Formula  Method  Remark  Work of separation W_sep [J m-2]
I41/a SrWO4(001) on P21/c SrBiO3(010)  ML-r²SCAN+rVV10  this method failed a lab check  1.0
cubic ScPd3 (111) with a cubic Pt (100) overlayer  ML-r²SCAN+rVV10  this method failed a lab check  4.6